Values estimated by a neural network for real and hypothetical materials (not simulated directly).

We ran ML-r2SCAN+rVV10 with HSE06 band edges on Fm-3m PbSe(110) on P4/nmm BaHfN2(001) and found that its hole barrier from PbSe into BaHfN2 is -0.1 eV. When an InGaO3 (0001) (P63/mmc)/Ba2CaWO6 (110) (I4/m) junction is calculated with ML-r2SCAN+rVV10 with HSE06 band edges, the hole barrier from InGaO3 into Ba2CaWO6 is -0.6 eV. We ran ML-r2SCAN+rVV10 with HSE06 band edges on a KI (100) (Fm-3m)/Ba2ZrO4 (001) (I4/mmm) junction, fit 2 and found that its hole barrier from KI into Ba2ZrO4 is -0.5 eV. When a MgTi2O5 (001) (Cmcm)/Y3TaO7 (010) (C2221) junction is calculated with ML-r2SCAN+rVV10 with HSE06 band edges, the hole barrier from MgTi2O5 into Y3TaO7 is -0.8 eV. When a LiF (100) (Fm-3m)/FeAs2 (010) (Pnnm) junction is calculated with ML-r2SCAN+rVV10 with HSE06 band edges, the hole barrier from LiF into FeAs2 is -3.6 eV. We ran ML-r2SCAN+rVV10 with HSE06 band edges on a PrN (100) (Fm-3m)/Ge (110) (Fd-3m) junction, fit 3 (remark: 4f levels left out) and found that its hole barrier from PrN into Ge is -0.8 eV. When a Ca2Si (100) (Pnma)/BAs (110) (F-43m) junction is calculated with ML-r2SCAN+rVV10 with HSE06 band edges, the hole barrier from Ca2Si into BAs is 0.6 eV. When a NaHoS2 (10-14) (R-3m)/Sr2Ge (010) (Pnma) junction is calculated with ML-r2SCAN+rVV10 with HSE06 band edges (remark: 4f levels left out), the hole barrier from NaHoS2 into Sr2Ge is -2.7 eV.